Estimates, from a fitted model

Columns: ML-estimated room-temperature thermal conductivity [W/(cm K)]; ML-estimated enthalpy of formation ΔH_f [eV/atom]; ML-estimated linear thermal expansion coefficient [10⁻⁶/K]; ML-estimated highest Γ-point phonon frequency [cm^-1]; ML-estimated Young's modulus [gigapascals]
Te4Nb3Cl: 0.0173 -0.71 13.3 300 74
Sr0.3Cd0.7F2: 0.0190 -3.0 18.3 370 77
SrAl2S4: 0.0229 -1.7 12.3 510 62
Al₀.₀₁Ga₀.₉₉Cu₀.₇₅Ag₀.₂Te₂: 0.0250 -0.35 9.5 240 61
Ag₂VAl (Fm3̄m, No. 225): 0.181 0.01 15.0 280 107
CoCa₂Ge₂S₇: 0.0138 -1.1 11.9 450 55
Sc₄Ca₂Sr₂Sb₂S₁₃: 0.0103 -1.8 13.3 370 76
AlCuSe₁.₉₂S₀.₀₈: 0.0243 -0.80 8.5 390 77